At the ML-r2SCAN + spin-orbit coupling level, CeTa3O9 in C2/m, No. 12 shows a spin-splitting strength α in the conduction band of 0.0000 eV Å.

According to ML-r2SCAN meta-GGA, RaPb3Br4F4 in P4mm, No. 99 has a volume of 23.8 A^3/atom.